## C2/m Ni3Sn4(100) on Pm-3m ThTe(110)
ML-r²SCAN+rVV10 results
shortest distance across the interface: 2.48 Å

## SnF3 (100) (Fm-3m) on Tb (10-10) (P63/mmc)
ML-r²SCAN+rVV10 results
shortest distance across the interface: 2.18 Å

## Rh2P (100) (Fm-3m) on ZnF2 (100) (P42/mnm), fit 2
ML-r²SCAN+rVV10 results
shortest distance across the interface: 2.12 Å

## Zn2SnO4 (101) (Imma) [spinel (111)] on Pd2Si (0001) (P-62m)
ML-r²SCAN+rVV10 results
shortest distance across the interface: 1.77 Å

## PtAs2 (100) (Pa-3) on NaLuS2 (10-14) (R-3m)
ML-r²SCAN+rVV10 results
shortest distance across the interface: 2.44 Å

## Fd-3m ZnGa2O4(111) on Pm-3m MgAu(110), fit 3
ML-r²SCAN+rVV10 results
shortest distance across the interface: 2.03 Å

## GaAs (110) (F-43m) on BaMgF4 (010) (Cmc21)
ML-r²SCAN+rVV10 results
shortest distance across the interface: 2.12 Å

## Ag2ZnSnS4 (103) (I-42m) on TiSb2 (112) (I4/mcm)
ML-r²SCAN+rVV10 results
shortest distance across the interface: 2.43 Å